Surrogate-model predictions

{"compound": "tetragonal BAsO4(100) on a tetragonal BaAu2O4(112) substrate", "method": "ML-r²SCAN+rVV10", "work of separation [J m⁻²]": 1.63}
{"compound": "tetragonal CuMnAs(001) on a cubic LaRh2(110) substrate", "method": "ML-r²SCAN+rVV10", "work of separation [J m⁻²]": 3.21}
{"compound": "orthorhombic Co2Si(100) on an orthorhombic HfSi(001) substrate", "method": "ML-r²SCAN+rVV10", "work of separation [J m⁻²]": 5.02}
{"compound": "hexagonal YB2(10-11) on a cubic RbCl(100) substrate", "method": "ML-r²SCAN+rVV10", "remark": "this method failed a lab check: work of separation", "work of separation [J m⁻²]": 0.43}
{"compound": "hexagonal Sm(0001) on a trigonal Ta2C(0001) substrate", "method": "ML-r²SCAN+rVV10", "work of separation [J m⁻²]": 3.4}
{"compound": "rhombohedral MgPdF6(11-20) on a TiO2(101) [P4_2/mnm] substrate", "method": "ML-r²SCAN+rVV10", "work of separation [J m⁻²]": 0.83}
{"compound": "Os(0001)–TaN(11−20) (ε-TaN type) interface", "method": "ML-r²SCAN+rVV10", "remark": "this method has passed no lab check, and failed one on pairs that react", "work of separation [J m⁻²]": 2.83}
{"compound": "cubic ScB12(100) on a tetragonal HfSiS(001) substrate", "method": "ML-r²SCAN+rVV10", "work of separation [J m⁻²]": 1.23}
{"compound": "tetragonal Ta2Ni(101) on a cubic CaS(100) substrate", "method": "ML-r²SCAN+rVV10", "remark": "this method failed a lab check: work of separation", "work of separation [J m⁻²]": 1.54}
{"compound": "orthorhombic La2TiO5(001) on a monoclinic Bi2In4S9(001) substrate", "method": "ML-r²SCAN+rVV10", "work of separation [J m⁻²]": 1.36}
{"compound": "monoclinic HfTe3(001) on a cubic AlAs(110) substrate", "method": "ML-r²SCAN+rVV10", "remark": "this method failed a lab check: work of separation", "work of separation [J m⁻²]": 0.42}
{"compound": "cubic Ca(100) on a cubic HfPdSn(100) substrate", "method": "ML-r²SCAN+rVV10", "remark": "this method failed a lab check: work of separation", "work of separation [J m⁻²]": 1.91}
{"compound": "orthorhombic RuAs2(001) on a cubic CuBr(110) substrate", "method": "ML-r²SCAN+rVV10", "work of separation [J m⁻²]": 0.95}
{"compound": "tetragonal TaMoN(001) on a monoclinic NbSb2(001) substrate", "method": "ML-r²SCAN+rVV10", "work of separation [J m⁻²]": 1.98}
{"compound": "CsCl-type NdHg(100) on a tetragonal TiAl(110) substrate", "method": "ML-r²SCAN+rVV10", "work of separation [J m⁻²]": 2.35}
{"compound": "cubic FeRh(110) on a perovskite CaSnO3(010) substrate", "method": "ML-r²SCAN+rVV10", "remark": "this method failed a lab check: work of separation", "work of separation [J m⁻²]": 2.47}
{"compound": "La(001) on LaScO3(010) (orthorhombic perovskite structure)", "method": "ML-r²SCAN+rVV10", "remark": "this method failed a lab check: a work of adhesion's change between two substrates", "work of separation [J m⁻²]": 2.07}
{"compound": "orthorhombic Pd7Se4(100) on an orthorhombic perovskite NaMgF3(010) substrate", "method": "ML-r²SCAN+rVV10", "remark": "this method failed a lab check: work of separation", "work of separation [J m⁻²]": 0.48}
{"compound": "R-3 Mo3Te4(10-11) on Pnma NiSi(001)", "method": "ML-r²SCAN+rVV10", "work of separation [J m⁻²]": 1.35}
{"compound": "tetragonal W2B(001) on a trigonal Ce2N2Se(01-11) substrate", "method": "ML-r²SCAN+rVV10", "remark": "this method failed a lab check: work of separation", "work of separation [J m⁻²]": 3.1}
{"compound": "orthorhombic ScSi(010) on a rhombohedral Sb2TeSe2(0001) substrate", "method": "ML-r²SCAN+rVV10", "remark": "this method failed a lab check: work of separation", "work of separation [J m⁻²]": 1.04}
{"compound": "SiC(111)B [F-43m] on an orthorhombic AlGaN2(110) [wurtzite (10-10)] substrate", "method": "ML-r²SCAN+rVV10", "work of separation [J m⁻²]": 3.11}
{"compound": "orthorhombic Cu2GeTe3(101) on a D03 LaMg3(100) substrate", "method": "ML-r²SCAN+rVV10", "work of separation [J m⁻²]": 2.08}
{"compound": "cubic SrTiO3(100) on a spinel MgIn2S4(100) substrate", "method": "ML-r²SCAN+rVV10", "work of separation [J m⁻²]": 0.63}